ML-r2SCAN+rVV10 predicts that BaSe4TaTl (P-1) has a hole effective mass of 1.23 m_0.
ML-r2SCAN+rVV10 with HSE06 band edges predicts that the iron(100)/1L-ZrSe2 junction (remark: this method failed a lab check) has an electron Schottky barrier of 0.30 eV.
ML-DFT (r2SCAN) gives N6ScW2Y (C2/c) a static εr of 18.2.
ML-HSE06 with spin–orbit coupling predicts that the InxGa1−xAs (x = 0.25)/InxAl1−xAs (x = 0.4375) heterojunction (substrate: InP(001)) (remark: this method failed a lab check) has a valence band lineup (In0.25Ga0.75As measured from In0.4375Al0.5625As) of 0.39 eV.